Within ML-r2SCAN meta-GGA, a (100) slab of cubic Co2YAl (space group Fm-3m) is found to have a WF of 3.6 eV. The (0001) surface of Ti2Sn2N (space group R-3m) was studied in ML-r2SCAN meta-GGA, where its WF equals 4.8 eV. Within ML-DFT (PBEsol), a (11-20) slab of hexagonal NbTa2Mo2B4Sb3 (space group P-6m2) is found to have a WF of 4.4 eV. Within ML-r2SCAN meta-GGA, a (201) slab of monoclinic TiTa2Nb2 (space group C2/m) is found to have a WF of 4.0 eV. Within ML-r2SCAN meta-GGA, a (100) slab of monoclinic Yb2MnFeO6 (space group P2_1/c) is found to have a WF of 4.7 eV. Within ML-r2SCAN meta-GGA, a (10-14) slab of rhombohedral Hf3Mn2Al4Cr2Ga10 (space group R-3m) is found to have a WF of 4.2 eV. Within ML-r2SCAN meta-GGA, the (001) surface of TaZrPt (space group Pnma) is found to have a WF of 4.0 eV. Within ML-r2SCAN meta-GGA, a (010) slab of orthorhombic Co12Cu3Ni9Pt4 (space group Cmcm) is found to have a WF of 4.9 eV. Within ML-r2SCAN meta-GGA, the (001) surface of Ba8La2Mg7Rh16Au2 (space group Pmm2) is found to have a WF of 2.1 eV. A (110) slab of tetragonal ZrCr3 (space group I4/mmm) was studied in ML-DFT-LDA, where its WF equals 4.3 eV. A (11-2) slab of monoclinic Cr3Rh4 (space group C2/m) was studied in ML-r2SCAN meta-GGA, where its WF equals 4.7 eV. The (111) surface of BaPd2Ge2 (space group P4/mmm) was studied in ML-r2SCAN meta-GGA, where its WF equals 3.4 eV. Within ML-r2SCAN meta-GGA, a (01-14) slab of trigonal Sc2Pt3Sn (space group P-3m1) is found to have a WF of 4.0 eV. A (310) slab of tetragonal Sc4Ag3Al3 (space group P4/mmm) was studied in ML-r2SCAN meta-GGA, where its WF equals 3.8 eV. Within ML-r2SCAN meta-GGA, the (113) surface of AuNi2Pt3 (space group Pmmm) is found to have a WF of 5.2 eV. Within ML-r2SCAN meta-GGA, a (01-12) slab of rhombohedral Sn2TeSe (space group R-3m) is found to have a WF of 4.1 eV.